Machine-learning estimates, not calculations

[estimated r2SCAN+rVV10] body-centered cubic Ta(110) on top of hexagonal AuSn(10-11): work of separation = 3 J/m²
[estimated r2SCAN+rVV10] cubic PdCu3(100) on top of tetragonal Pd4Se(110): work of separation = 3.4 J/m²
[estimated r2SCAN+rVV10] tetragonal Ir3Si(101) on top of cubic HfW2(111): work of separation = 6.6 J/m²
[estimated r2SCAN+rVV10] TiO2(100) (P42/mnm) on top of trigonal SrMg2N2(10-11): work of separation = 0.9 J/m²
[estimated r2SCAN+rVV10] Cmmm Ta5B6(010) on R-3m NaInSe2(11-20) (remark: this method failed a lab check: work of separation): work of separation = 1.5 J/m²
[estimated r2SCAN+rVV10] body-centered cubic V(111) on top of trigonal CaMg2Sb2(0001) (remark: this method failed a lab check: work of separation): work of separation = 2.1 J/m²
[estimated r2SCAN+rVV10] tetragonal ZrH2(101) on top of hexagonal BN(0001) (remark: this method failed a lab check: work of separation): work of separation = 0.4 J/m²
[estimated r2SCAN+rVV10] cubic LaZn(100) on top of SiO2(001) (I-42d) (remark: this method failed a lab check: work of separation): work of separation = 2.8 J/m²
[estimated r2SCAN+rVV10] cubic Cs2TeBr6(111) on top of β-ZrMo2O8(20-1): work of separation = 0.2 J/m²